| formula | space group | theory | result |
|---|---|---|---|
| ScRhPd2 | P4/mmm, tetragonal | ML-r2SCAN | (ρλ)_max (worst transport axis) 9.6 ×10⁻¹⁶ Ω m² |
| SrTi(AsO4)2(1 0 0) slab | C2/m, monoclinic | ML-r2SCAN | filled surface-state level above Ev 1.12 eV |
| BaRhBi2 | Cmcm, orthorhombic | ML-r2SCAN+rVV10 | (ρλ)_max (worst transport axis) 51 ×10⁻¹⁶ Ω m² |
| CsKLiH3 | P2_1/m, monoclinic | ML-r2SCAN shifted to the HSE06 gap | index of refraction along c at a wavelength of 589 nm 1.72 |
| POF3 | Cmcm, orthorhombic | ML-HSE06 | n_max − n_min 0.050 |
| Na2SeO4 | Pnma, orthorhombic | ML-HSE06 | n_max − n_min 0.016 |
| La2In | I4/mcm, tetragonal | ML-r2SCAN | L* 84.1 |
| Ba2Na2HfS5 | C2/m | ML-r2SCAN | mean longitudinal optical phonon energy 30.5 meV |